Predictions of a model fitted to DFT (not first-principles results):

| Formula | Symmetry | Case | Theory | Remark | Result |
|---|---|---|---|---|---|
| Ga4Zn (100) surface | Im-3m | - | ML-r²SCAN | - | work function 4.2 eV |
| CaZnCO3F2 (10-10) surface | P6_3/m | from the bulk band edges | ML-r²SCAN | - | ionization potential 7.6 eV |
| amorphous Zr4In3Se93 | - | - | ML-r2SCAN+rVV10 | a learned potential made the glass | formation energy 0.0 eV/atom |
| Co on In2AsP(110) | - | - | ML-r2SCAN with HSE06 band edges | this method failed a lab check | electron barrier -0.1 eV |